# Approximate values from a learned model for possibly hypothetical materials

With an ML model of a dielectric-dependent hybrid+SOC, we obtain for a β-Al<sub>0.75</sub>In<sub>0.5</sub>Ga<sub>0.75</sub>O<sub>3</sub>/β-Ga<sub>2</sub>O<sub>3</sub> heterostructure on β-Al<sub>0.5</sub>In<sub>0.5</sub>GaO<sub>3</sub>(010) (remark: this method failed a lab check) a conduction-band edge of β-Ga<sub>2</sub>O<sub>3</sub> above that of β-Al<sub>0.75</sub>In<sub>0.5</sub>Ga<sub>0.75</sub>O<sub>3</sub> of -0.1 eV.

Calculations on β-Al1.25In0.25Ga0.5O3/β-Al1.5Ga0.5O3 on β-AlGaO3(−201) with an ML model of a dielectric-dependent hybrid+SOC (remark: this method failed a lab check) yield a conduction-band edge of β-Al<sub>1.5</sub>Ga<sub>0.5</sub>O<sub>3</sub> above that of β-Al<sub>1.25</sub>In<sub>0.25</sub>Ga<sub>0.5</sub>O<sub>3</sub> of 0.5 eV.